Surrogate-model predictions

{"formula": "film of zirconium carbide (100) on copper tantalum telluride (100)", "xc": "ML-estimated r²SCAN+rVV10", "remark": "this method failed a lab check: work of separation", "ideal work of separation (W_sep) [J/m²]": 0.93}
{"formula": "film of germanium selenide (100) on argon(111)", "xc": "ML-estimated r²SCAN+rVV10", "ideal work of separation (W_sep) [J/m²]": 0.13}
{"formula": "I4/mmm Pt2Si(112) on Pbca PdSe2(001)", "xc": "ML-estimated r²SCAN+rVV10", "remark": "this method failed a lab check: work of separation", "ideal work of separation (W_sep) [J/m²]": 1.07}
{"formula": "Fe(110) on SiO2(111) (α-cristobalite structure)", "xc": "ML-estimated r²SCAN+rVV10", "remark": "this method failed a lab check: a work of adhesion's change between two substrates", "separation work [J/m²]": 1.21}
{"formula": "film of osmium(101̄1) on SrP(101̄0)", "xc": "ML-estimated r²SCAN+rVV10", "remark": "this method failed a lab check: work of separation", "ideal work of separation (W_sep) [J/m²]": 2.92}
{"formula": "film of Mo₃B₂(201) on CuAl(112̄)", "xc": "ML-estimated r²SCAN+rVV10", "ideal work of separation (W_sep) [J/m²]": 4.02}
{"formula": "film of Sc₅Si₃(0001) on Co₂FeAl(111)", "xc": "ML-estimated r²SCAN+rVV10", "ideal work of separation (W_sep) [J/m²]": 3.92}
{"formula": "film of palladium monotelluride (0001) on NiMnSb(111)", "xc": "ML-estimated r²SCAN+rVV10", "ideal work of separation (W_sep) [J/m²]": 2.99}
{"formula": "film of cobalt disilicide (111) on tin disulfide (0001)", "xc": "ML-estimated r²SCAN+rVV10", "remark": "this method failed a lab check: work of separation", "ideal work of separation (W_sep) [J/m²]": 1.16}
{"formula": "film of molybdenum(110) on PtCoO₂(0001)", "xc": "ML-estimated r²SCAN+rVV10", "ideal work of separation (W_sep) [J/m²]": 6.86}
{"formula": "film of hexagonal molybdenum disulfide (0001) on potassium nitrate (112̄0)", "xc": "ML-estimated r²SCAN+rVV10", "ideal work of separation (W_sep) [J/m²]": 0.25}
{"formula": "film of TiGa₃(001) on tantalum disilicide (101̄0)", "xc": "ML-estimated r²SCAN+rVV10", "ideal work of separation (W_sep) [J/m²]": 3.21}
{"formula": "P63/mmc Re(0001) on Fm-3m CaO(100)", "xc": "ML-estimated r²SCAN+rVV10", "remark": "this method failed a lab check: work of separation", "ideal work of separation (W_sep) [J/m²]": 1.15}
{"formula": "film of aluminum antimonide (110) on germanium selenide (100)", "xc": "ML-estimated r²SCAN+rVV10", "ideal work of separation (W_sep) [J/m²]": 0.42}
{"formula": "film of zirconium(0001) on SrCu₂O₂(100)", "xc": "ML-estimated r²SCAN+rVV10", "remark": "this method failed a lab check: work of separation", "ideal work of separation (W_sep) [J/m²]": 2.38}
{"formula": "film of Ti₃O(101̄0) on potassium bismuthide (0001)", "xc": "ML-estimated r²SCAN+rVV10", "remark": "this method failed a lab check: work of separation", "ideal work of separation (W_sep) [J/m²]": 1.01}
{"formula": "cerium(111) coating on fluorite-structured strontium fluoride (111)", "xc": "ML-estimated r²SCAN+rVV10", "remark": "this method failed a lab check: a work of adhesion's change between two substrates", "separation work [J/m²]": 0.63}
{"formula": "film of Nb₂B₃(111) on ruthenium aluminide (110)", "xc": "ML-estimated r²SCAN+rVV10", "ideal work of separation (W_sep) [J/m²]": 4.07}
{"formula": "film of TaMoN(001) on Mg₃Nb₆O₁₁(011̄2)", "xc": "ML-estimated r²SCAN+rVV10", "remark": "this method failed a lab check: work of separation", "ideal work of separation (W_sep) [J/m²]": 2.07}
{"formula": "film of lanthanum yttrium oxide (001) on magnesium silicon arsenide (001)", "xc": "ML-estimated r²SCAN+rVV10", "ideal work of separation (W_sep) [J/m²]": 1.38}
{"formula": "film of silicon ditelluride (0001) on barium telluride (100)", "xc": "ML-estimated r²SCAN+rVV10", "remark": "this method failed a lab check: work of separation", "ideal work of separation (W_sep) [J/m²]": 0.36}
{"formula": "film of cobalt monoboride (001) on PdCu₃(110)", "xc": "ML-estimated r²SCAN+rVV10", "ideal work of separation (W_sep) [J/m²]": 3.68}
{"formula": "film of indium bismuthide (001) on Ca₃SnO(100)", "xc": "ML-estimated r²SCAN+rVV10", "remark": "this method failed a lab check: work of separation", "ideal work of separation (W_sep) [J/m²]": 0.88}
{"formula": "Sr(111) on PtSi(111) (MnP structure)", "xc": "ML-estimated r²SCAN+rVV10", "remark": "this method has passed no lab check, and failed one on pairs that react", "separation work [J/m²]": 2.26}